Estimates for ideal, clean interfaces

Compound & Method & Remark & Work of separation [J/m²] \\
\hline
FeNi$_3$(110) on Zn(0001) & surrogate r2SCAN+rVV10 & - & 3.38 \\
F-43m NbFeSb(110) on F-43m ZnTe(110) & surrogate r2SCAN+rVV10 & - & 1.95 \\
Si(100) on CuBr(110) & surrogate r2SCAN+rVV10 & - & 1.56 \\
SrGeTeO$_6$(11$\bar{2}$0) on RuAs$_2$(010) & surrogate r2SCAN+rVV10 & - & 1.68 \\
Mo(110) on HfSi(110) & surrogate r2SCAN+rVV10 & - & 4.02 \\
TiO$_2$(100) (P4$_2$/mnm) on LuNiSb(110) & surrogate r2SCAN+rVV10 & - & 1.59 \\
Pd$_2$Si(0001) on GaSe(0001) (P6$_3$/mmc) & surrogate r2SCAN+rVV10 & this method failed a lab check: work of separation & 0.86 \\
CoSn(10$\bar{1}$0) on Sc$_2$C(01$\bar{1}$1) & surrogate r2SCAN+rVV10 & - & 2.67 \\
P4/mbm Nb3B2(110) on P63/mcm Y5Ge3(10-10) & surrogate r2SCAN+rVV10 & - & 3.91 \\
PtTe$_2$(0001) on PbS(111) & surrogate r2SCAN+rVV10 & this method failed a lab check: work of separation & 0.38 \\
Ru(0001) on MgCN$_2$(01$\bar{1}$2) & surrogate r2SCAN+rVV10 & this method failed a lab check: work of separation & 0.89 \\
Ta(100) on Mo$_3$Ga(100) & surrogate r2SCAN+rVV10 & - & 4.88 \\
Lu(10$\bar{1}$0) on HfSiS(001) & surrogate r2SCAN+rVV10 & - & 1.92 \\
fcc Co(110) on TaN(10$\bar{1}$1) (P$\bar{6}$2m) & surrogate r2SCAN+rVV10 & - & 3.33 \\
Ta$_2$N(0001) on Nb$_4$AlC$_3$(0001) & surrogate r2SCAN+rVV10 & - & 5.74 \\
LaSn$_3$(110) on Pd$_3$B(001) & surrogate r2SCAN+rVV10 & - & 2.25 \\